Calculated results with some random noise added

monoclinic HfO2, substitutional C on the O sublattice paired with Zr at a Hf site
functional: approximate HSE06
+4/+3 ionization level above the VBM: 2.5 eV

monoclinic ZrO2, nearest-neighbour pair of one Nb atom in place of a host Zr atom and interstitial O
functional: approximate HSE06
remark: Nb_Zr–O_i(-3) is lower with its parts further apart; the host may rearrange around Nb_Zr–O_i(-3)
transition level for -2/-3 relative to the VBM: 5.26 eV

β-Ga2O3, N at a site normally held by O and Sn at a site normally held by Ga side by side
functional: approximate HSE06
ε(+2/+1) − E_V: 0.7 eV

cubic Sc2O3 in Ia-3, Zr_Sc-Zr_Sc complex
functional: approximate HSE06
ε(+2/0) referenced to the valence band edge: 4.67 eV

silicon, Te substituting for Si adjacent to the Bi-on-Si substitution
functional: approximate HSE06
binding energy (positive if they attract) (Bi_Si(+1) + Te_Si(0) → Bi_Si–Te_Si(+1)): 0.42 eV

4H-SiC, nearest-neighbour configuration of one O atom in an interstitial position and the N_i defect
functional: approximate HSE06
remark: N_i–O_i can rearrange into a lower defect; the host may rearrange around N_i–O_i(+1)
charge transition level (+2/+1) below the conduction band minimum: 2.51 eV

Si3N4, interstitial Hf atoms in the +2 charge state, β-phase, unpaired electrons: 2
functional: approximate r2SCAN
rate-limiting migration barrier (along [0 0 1]): 0.51 eV

zinc-blende GaAs, nearest-neighbor pair of Mg in place of one Ga atom and Cu at a Ga site
functional: approximate HSE06
binding energy (attraction positive) for Cu_Ga(-1) + Mg_Ga(-1) → Cu_Ga–Mg_Ga(-2): -0.27 eV

In2O3 in Ia-3, S migration by the vacancy mechanism, bixbyite, on O's site, paired with a vacancy of O, charge +2
functional: approximate r2SCAN
energy barrier for diffusion (excluding formation) (in all three dimensions): 2.39 eV

corundum (Al2O3), substitutional C on the Al site in the first coordination shell of La substituting for Al
functional: approximate HSE06
remark: C_Al–La_Al(-3) has rearranged away from the named sites
ε(-2/-3) referenced to the valence band edge: 6.79 eV

ZrSiO4 in I41/amd, La on the Zr sublattice immediately neighbouring Al on the Si sublattice
functional: approximate HSE06
remark: the host may rearrange around Al_Si–La_Zr(+1)
transition level above valence band (+1/-1): 1.17 eV

wurtzite AlN, Ca in place of one Al atom paired with Mg on the Al site
functional: approximate HSE06
energy released by the reaction Ca_Al(0) + Mg_Al(0) → Ca_Al–Mg_Al(0): 0.93 eV

HfZrO4 in Pc, V_Hf-V_O complex, an ordered alloy
functional: approximate HSE06
remark: v_Hf–v_O(-4) may not be converged; v_Hf–v_O(-6) may not be converged
energy of the -4/-6 transition below the conduction band bottom: -0.23 eV

h-BN in P63/mmc, Mg on B's site
functional: approximate HSE06
0/-1 ionization level above the VBM: 1.66 eV

rhombohedral LaAlO3 in R-3c, nearest-neighbor pair of an oxygen vacancy and a vacancy on the aluminum site
functional: approximate HSE06
remark: the host may rearrange around v_Al–v_O(+3); the host may rearrange around v_Al(+1)
charge-conserving binding energy for v_Al(+1) + v_O(+2) → v_Al–v_O(+3): 1.64 eV

zircon-type HfSiO4, substitutional F on the O sublattice next to N on the O site
functional: approximate HSE06
remark: F_O–N_O(+5) may not be converged; the host may rearrange around F_O–N_O(+5)
+5/+3 level, VBM-referenced: 1 eV

wurtzite GaN in P63mc, Be on Ga's site next to F on N's site
functional: approximate HSE06
binding energy associated with Be_Ga(-1) + F_N(0) → Be_Ga–F_N(-1): 1.37 eV

zinc-blende ZnSe, Ar atom at an interstitial site carrying total charge 0
functional: approximate r2SCAN
diffusion barrier (in all three dimensions): 0.57 eV

zinc-blende GaSb, V_Ga-V_Sb pair
functional: approximate HSE06
ε(0/-2) − E_V: 0.43 eV

germanium, complex of tin in place of one germanium atom and a tin atom occupying a germanium site
functional: approximate HSE06
binding energy with pair and constituents neutral: 0.34 eV

ZnS in F-43m, Sb atom at an interstitial site in the +1 charge state, zinc-blende
functional: approximate HSE06
migration barrier (in all three dimensions): 0.9 eV

SiGe in F-43m, interstitial P atoms in the -1 charge state, ordered zinc-blende
functional: approximate r2SCAN
energy barrier for diffusion (excluding formation) (in all three dimensions): 0.54 eV